# ML estimates for possibly hypothetical materials (not first-principles results)

Task: estimate the ML-r²SCAN result for Na2CaO2 (I4/mmm).
Answer: modulus of rigidity (G) 31.0 GPa

Task: estimate the ML-r²SCAN result for amorphous Ge17Sb40S43 (remark: a learned potential made the glass).
Answer: static relative permittivity 21.7

Task: estimate the ML-PBEsol + SOC result for AgAu5Al2 (Immm).
Answer: room-temperature resistivity 11.8 μΩ-cm

Q: What does ML-r²SCAN give for SrSiV2O8 (P-3) (at a temperature of 300 K)?
A: The kL (no isotope scattering) is 2.31 W/m-K.

Task: estimate the ML-r²SCAN result for LaFeHNO6 (P-1).
Answer: modulus of rigidity (G) 33.0 GPa

Task: estimate the ML-r2SCAN+rVV10 result for amorphous Ga35Se34Zn31 oxide (remark: a learned potential made the glass).
Answer: density 4.80 g/cc

Q: What does ML-RPBE give for the (001) surface plane of Ca2V2Se7 (P-1)?
A: The RPBE adsorption energy of H is 0.13 eV.

Q: What does ML-r2SCAN and r2SCAN+rVV10 give for NaLiMgCl4 (Amm2)?
A: The ε(0) is 7.6.

Task: estimate the ML-r2SCAN+U+rVV10 result for RbSrUBr6 (P-1) (remark: without LO-TO splitting).
Answer: highest optical phonon frequency at Γ 168 1/cm

Task: estimate the ML-HSE06 + SOC result for the Ge0.0625Si0.9375/Ge interface, coherently strained to (001)-oriented Si0.125Ge0.875 (remark: this method failed a lab check).
Answer: CBM of Ge relative to Si0.9375Ge0.0625 0.71 eV

Task: estimate the ML-r²SCAN result for Zn5Mg (C2/m).
Answer: modulus of rigidity (G) 26.5 GPa

Task: estimate the ML-LDA result for the (40-1) surface plane of Y3RhAg (C2/m).
Answer: WF 3.39 eV